Machine-learning estimates, not calculations

Ni3Sn4 (100) on top of CaSnF6 (01-12) was studied in ML-r2SCAN+rVV10 (remark: this method failed a lab check: work of separation), where its work of interfacial separation equals 0.78 J/m2.

TiGa3 (112) on top of ZnTiO3 (10-14) was studied in ML-r2SCAN+rVV10 (remark: this method failed a lab check: work of separation), where its work of interfacial separation equals 1.19 J/m2.

InTe (100) on top of DyH2 (110) was studied in ML-r2SCAN+rVV10, where its work of interfacial separation equals 1.18 J/m2.

Within ML-r2SCAN+rVV10, CoSi (110) on top of B6As (10-11) (remark: this method failed a lab check: work of separation) is found to have a work of interfacial separation of 2.66 J/m2.

NdTe (100) on top of KAlF4 (001) was studied in ML-r2SCAN+rVV10 (remark: this method failed a lab check: work of separation), where its work of interfacial separation equals 0.21 J/m2.

Ru2B3 (10-12) on top of MnF2 (100) was studied in ML-r2SCAN+rVV10 (remark: this method failed a lab check: work of separation), where its work of interfacial separation equals 1.11 J/m2.

Within ML-r2SCAN+rVV10, I4/mcm V5Si3(100) on Pm-3m MgPd(100) is found to have a work of interfacial separation of 3.83 J/m2.

LaGa2 (10-11) on top of BaZnF4 (010) was studied in ML-r2SCAN+rVV10 (remark: this method failed a lab check: work of separation), where its work of interfacial separation equals 0.68 J/m2.

Within ML-r2SCAN+rVV10, RbHoO2 (0001) on top of MgF2 (100) is found to have a work of interfacial separation of 0.17 J/m2.

Pd3Sn (100) on top of LaRh (111) was studied in ML-r2SCAN+rVV10, where its work of interfacial separation equals 3.07 J/m2.

Within ML-r2SCAN+rVV10, P63/mcm Zr5Si3(10-10) on Fm-3m Fe3Si(110) is found to have a work of interfacial separation of 3.72 J/m2.

Within ML-r2SCAN+rVV10, BaAu2P4 (001) on top of CaTiO3 (001) is found to have a work of interfacial separation of 0.76 J/m2.

YPtSb (100) on top of P (010) was studied in ML-r2SCAN+rVV10, where its work of interfacial separation equals 1.02 J/m2.

Within ML-r2SCAN+rVV10, Pt (111) on top of SrSn2As2 (0001) is found to have a work of interfacial separation of 2.17 J/m2.

CuAu (101) on Ti2N (111) was studied in ML-r2SCAN+rVV10 (remark: this method has passed no lab check, and failed one on pairs that react), where its work of separation (WoS) equals 2.6 J/m2.

Within ML-r2SCAN+rVV10, NiAl (110) on top of cubic BN (110) (remark: this method failed a lab check: work of separation) is found to have a work of interfacial separation of 1.41 J/m2.

Pt2Ge (11-21) on top of Er2O2Se (01-11) was studied in ML-r2SCAN+rVV10 (remark: this method failed a lab check: work of separation), where its work of interfacial separation equals 1.3 J/m2.

Within ML-r2SCAN+rVV10, BaAu2P4 (001) on top of trigonal Si3N4 (10-10) is found to have a work of interfacial separation of 1.93 J/m2.

Mo2GaC (0001) on top of ThNi2 (0001) was studied in ML-r2SCAN+rVV10, where its work of interfacial separation equals 5.01 J/m2.

NiAl (110) on Cu2O (111) was studied in ML-r2SCAN+rVV10 (remark: this method failed a lab check: a work of adhesion's change between two substrates), where its work of separation (WoS) equals 2.19 J/m2.

Within ML-r2SCAN+rVV10, HfB2 (0001) on top of Cu2GeTe3 (121) is found to have a work of interfacial separation of 2.94 J/m2.

Within ML-r2SCAN+rVV10, F-43m CdSe(110) on P-3m1 CaMg2N2(0001) is found to have a work of interfacial separation of 0.65 J/m2.

Pa-3 PdAs2(100) on F-43m ZnTe(100) was studied in ML-r2SCAN+rVV10 (remark: this method failed a lab check: work of separation), where its work of interfacial separation equals 0.72 J/m2.

Lu2WO6 (101) on top of YAlO3 (001) was studied in ML-r2SCAN+rVV10, where its work of interfacial separation equals 2.36 J/m2.